According to ML-r2SCAN+rVV10, a (100) slab of Ca$_3$ZnTe$_4$ in P$\bar{4}$3m has a surface energy per unit area of 0.43 J/m².
According to ML-DFT-HSE06, NaLiY$_2$O$_4$ in Cm has a predicted band gap of 5.55 eV.
At the ML-r2SCAN+U level, a neutral vacant K site (Va$_{\mathrm{K}}$) in potassium tetrafluoroferrate(III) in P1 (at the K-rich extreme) shows an E$_f$ of 6.77 eV.
At the ML-r2SCAN+rVV10 level, Cd(0001) on Ti2N(110) (anti-rutile structure) (remark: this method failed a lab check) shows a reversible work per unit area to separate the interface into two free surfaces of 2.43 J/m².
At the ML-r2SCAN+rVV10 level, SrPd$_5$(10$\bar{1}$0) (P6/mmm) deposited on GaN(11$\bar{2}$0) (P6$_3$mc) (remark: this method failed a lab check) shows a work per unit area to separate the interface into two free surfaces of 2.02 J/m².
At the ML-r2SCAN+rVV10 level, amorphous Zr$_{0.66}$Mg$_{0.34}$O$_{1.66}$ (remark: a learned potential made the glass) shows an energy of formation from the elements of -3.47 eV atom⁻¹.
According to ML-HSE06 + spin-orbit coupling, the In$_{0.75}$Ga$_{0.25}$As$_{0.5}$P$_{0.5}$/CdS interface, pseudomorphic on In$_{0.8125}$Ga$_{0.1875}$P(001) (remark: this method failed a lab check) has a conduction band offset ΔE$_c$ (positive if lower in the first layer) of -0.12 eV.
According to ML-DFT-r2SCAN, neutral V_Li in Li₂S₄SrTi in I-42m, no. 121 (Li-rich growth conditions) has an E$_f$ of 3.57 eV.